Estimates for ideal, clean interfaces

{"formula": "Sc (0001) on Ti-terminated Ti₂GaC (0001)", "xc": "ML-estimated r²SCAN+rVV10", "remark": "this method has passed no lab check, and failed one on pairs that react", "interfacial cleavage energy [J m-2]": 3.24}
{"formula": "AlTi₄N₃ (0001) [P6₃/mmc] on ZrO₂ (210) [Pca2₁]", "xc": "ML-estimated r²SCAN+rVV10", "remark": "this method failed a lab check: work of separation", "work of separation (WoS) [J m-2]": 2.43}